Estimates, from a fitted model

# ML-estimated enthalpy of formation [eV/atom]; ML-estimated volume per atom [Å³ per atom]; ML-estimated thermal conductivity [W/(m K)]; ML-estimated Hill shear modulus [GPa]; ML-estimated bulk modulus [gigapascals]
CaH2SeO5, -1.63, 11.47, 1.91, 26, 54
Tl3AgS2, -0.30, 25.8, 0.455, 10, 24.0
TiTe3Se8, -0.29, 27.0, 0.78, 15, 25.3
Ba2MgS2O9, -2.60, 13.70, 1.96, 32, 63
Ba6LiV4CoS18, -1.55, 24.0, 0.73, 17, 38.4
CsSrCoF5, -3.18, 17.15, 1.26, 21, 38.9
RbSrI3, -1.87, 45.3, 0.62, 6.4, 13.5
TaMo6, -0.09, 15.82, 119, 130, 254
calcium monophosphide, -1.23, 24.3, 3.99, 34, 58
Al2AgCu, -0.12, 15.44, 74, 45, 104
Ni0.12Co2.88S4, -0.54, 14.83, 6.4, 54, 109
FeIrO4, -1.18, 10.37, 19.6, 90, 256
La6Mo3O21Re2, -2.89, 13.39, 1.99, 53, 125
BaP, -1.18, 33.2, 1.77, 20, 37.3
FeAs3, -0.21, 16.82, 6.1, 90, 116
Dy2CdS6Pd, -1.41, 21.4, 1.92, 28, 77